| compound | symmetry | functional | ΔE_f [eV per atom] |
|---|---|---|---|
| Gd3YGe4O14 | Fdd2 | ML-r2SCAN meta-GGA | -2.8 |